README: all listed values are machine-learned estimates of what the stated method would give and should not be cited as calculations or measurements. Some random noise has been added.

The short answer is that the ML-r2SCAN+rVV10 work of adhesion (energy per area to part the interface into relaxed surfaces, leaving the impurity where the energy is lower) for a film of Au (001) on Pd$_2$Si (11$\bar{2}$1) with C at a coverage of 0.53 ML at the interface (remark: this method has passed no lab check, and failed one on pairs that react) is 1.10 J m⁻².
With exchange and correlation described by ML-r2SCAN, the interface segregation energy (lowest-energy interface site minus semiconductor bulk site) for an extra Na atom between lattice sites placed at the Os-on-Si (110) interface (remark: an idealized interface) is -1.76 eV.
Going by ML-HSE06, the binding energy (positive if they attract) (between neutral defects) for a La–Hf defect pair (La_Sn–Hf_Sn) in α-OSn should be 0.03 eV.
The ML-r2SCAN value of the work of adhesion (energy per area to part the interface into relaxed surfaces, leaving the impurity where the energy is lower) for Ni (001) in contact with Y$_2$SiO$_5$ (001) across an interface containing an amount of P equivalent to 0.75 ML (remark: not checked against measurements) is about 0.8 J m⁻².
Question: For the Cd_B–Co_B pair in zincblende BAs, what is the Eb (energy cost of separating the pair) for neutral defects in ML-HSE06? Answer: 0.38 eV.
This section concerns Ti$_3$Pt$_5$ on Si (111) with the Ge-on-Si substitution at the interface (remark: an idealized interface), whose best-site segregation energy in ML-r2SCAN is 0.1 eV.
System: the Ta (110)/corundum-type Al$_2$O$_3$ (11$\bar{2}$0) interface after the addition of a sheet density of 1.1e15 C atoms per cm² (remark: not checked against measurements); functional: ML-r2SCAN; relaxed adhesion energy (work per area to split the interface, minimized over which surface keeps the impurity): 1.1 J m⁻².
